Machine-learning estimates, not calculations

According to surrogate r2SCAN+rVV10, ScPt (110) deposited on CaGeN2 (001) (remark: this method failed a lab check: work of separation) has an ideal work of separation of 2.5 J/m2.
According to surrogate r2SCAN+rVV10, Rh(111) on TiAl-ended Ti3AlC(001) (antiperovskite structure) (remark: this method has passed no lab check, and failed one on pairs that react) has an ideal work of separation of 4.8 J/m2.
According to surrogate r2SCAN+rVV10, R-3m Bi(01-12) on Fm-3m LuN(100) (remark: this method failed a lab check: work of separation) has an ideal work of separation of 0.9 J/m2.
According to surrogate r2SCAN+rVV10, NaCl (100) deposited on K2SnCl6 (110) has an ideal work of separation of 0.1 J/m2.
At the surrogate r2SCAN+rVV10 level, ThN (111) deposited on RbI (100) (remark: this method failed a lab check: work of separation) shows an ideal work of separation of 0.4 J/m2.
According to surrogate r2SCAN+rVV10, InBi (001) deposited on IrGe (101) has an ideal work of separation of 1.2 J/m2.
At the surrogate r2SCAN+rVV10 level, PtSi (011) deposited on YPd3 (111) shows an ideal work of separation of 3 J/m2.
According to surrogate r2SCAN+rVV10, the WSi-terminated W5Si3 (110)/Ni (111) interface (remark: this method has passed no lab check, and failed one on pairs that react) has an ideal work of separation of 4.6 J/m2.
At the surrogate r2SCAN+rVV10 level, Ge (111) deposited on MgO (100) shows an ideal work of separation of 0.5 J/m2.
According to surrogate r2SCAN+rVV10, Pb (100) deposited on LaPd3 (111) has an ideal work of separation of 1.9 J/m2.
At the surrogate r2SCAN+rVV10 level, Pm-3n Mo3Si(100) on P-43m Cu3VSe4(100) (remark: this method failed a lab check: work of separation) shows an ideal work of separation of 1.8 J/m2.
According to surrogate r2SCAN+rVV10, TaS2 (0001) deposited on FeP2 (001) (remark: this method failed a lab check: work of separation) has an ideal work of separation of 1.5 J/m2.
According to surrogate r2SCAN+rVV10, CoGe (110) deposited on AgAlTe2 (103) (remark: this method failed a lab check: work of separation) has an ideal work of separation of 1.7 J/m2.
At the surrogate r2SCAN+rVV10 level, RuAl (100) deposited on AlGaAs2 (100) [zincblende (110)] (remark: this method failed a lab check: work of separation) shows an ideal work of separation of 4.1 J/m2.
According to surrogate r2SCAN+rVV10, MgPd (100) deposited on SrGeTeO6 (11-20) (remark: this method failed a lab check: work of separation) has an ideal work of separation of 2.6 J/m2.
According to surrogate r2SCAN+rVV10, Au (111) deposited on Fe3O4 (111) has an ideal work of separation of 2.4 J/m2.
According to surrogate r2SCAN+rVV10, KCl (100) deposited on RbO (001) has an ideal work of separation of 0.2 J/m2.
According to surrogate r2SCAN+rVV10, β-W (110) deposited on YB6 (110) has an ideal work of separation of 4.7 J/m2.
According to surrogate r2SCAN+rVV10, Cu (111) deposited on Ca3GeO (011) (remark: this method failed a lab check: work of separation) has an ideal work of separation of 2.2 J/m2.
According to surrogate r2SCAN+rVV10, TiAl (110) deposited on VB2 (10-11) has an ideal work of separation of 3.7 J/m2.
At the surrogate r2SCAN+rVV10 level, Al (100) deposited on XeF4 (10-2) (remark: this method failed a lab check: work of separation) shows an ideal work of separation of 5.3 J/m2.
At the surrogate r2SCAN+rVV10 level, Ti2GaN (0001) deposited on Na (110) shows an ideal work of separation of 1.6 J/m2.
According to surrogate r2SCAN+rVV10, Pm-3m YZn(111) on P63/mmc NbSe2(0001) has an ideal work of separation of 2.3 J/m2.
According to surrogate r2SCAN+rVV10, Ge (111) deposited on CuBS2 (110) has an ideal work of separation of 0.8 J/m2.